- RuSc on an alumina substrate, with 7 O/nm² at the interface: ML-r2SCAN (remark: a learned potential made the glass; this method failed a lab check) WF_eff 3.89 eV
- Ir3Ni on a zirconia substrate: ML-r2SCAN (remark: a learned potential made the glass; this method failed a lab check) WF_eff 4.76 eV
- CaSi on amorphous HfO2 with 4.5 O/nm² between them: ML-r2SCAN (remark: a learned potential made the glass; this method failed a lab check) WF_eff 3.44 eV
- largely disordered CaCd on amorphous ZrO2: ML-r2SCAN (remark: a learned potential made the glass; this method failed a lab check) WF_eff 3.48 eV